Values estimated by a neural network

At the ML-r²SCAN level, Ba2InCo2Cu [No. 12] shows a 66 component of the elastic stiffness tensor in Voigt notation of 15.2 GPa.
According to ML-r²SCAN, Ta4ZrGe [No. 97] has a 66 component of the elastic stiffness tensor in Voigt notation of 98.4 GPa.